Q: What does ML-DD-RSH-CAM give for a vacant S site in SiS (P63/mmc) (remark: further charges may be stable)?
A: The E_CBM - E(0/1-) is 0.32 eV.

Task: estimate the ML-r2SCAN with HSE06 band edges result for an O-for-F substitution in ordered Ga0.5Al0.5F3 (R-3) (remark: further charges may be stable).
Answer: E_CBM - E(0/1-) 4.01 eV

Task: estimate the ML-r2SCAN+rVV10 with HSE06 band edges result for an Au-for-Sc substitution in ScInSe2 (R3m) (remark: further charges may be stable).
Answer: E_CBM - E(0/1-) 0.52 eV

Task: estimate the ML-HSE06 result for N on Te's site in Ca2TeSe (Cm) (remark: further charges may be stable).
Answer: E_CBM - E(0/1-) 2.10 eV

Q: What does ML-HSE06 give for a vacant Te site in Mg2Cd3TeSe4 (I-4m2) (remark: further charges may be stable)?
A: The E_CBM - E(0/1-) is 0.21 eV.

Q: What does ML-HSE06 give for K on Ba's site in BaSc2Te4 (Pnma) (remark: further charges may be stable)?
A: The E_CBM - E(0/1-) is 1.02 eV.

Q: What does ML-HSE06 give for Nb on Mo's site in Al2Mo3O12 (Pbcn) (remark: further charges may be stable)?
A: The E_CBM - E(0/1-) is 3.75 eV.

Q: What does ML-r2SCAN+rVV10 with HSE06 band edges give for an As-for-S substitution in HfS2 (P-3m1) (remark: further charges may be stable)?
A: The E_CBM - E(0/1-) is 1.21 eV.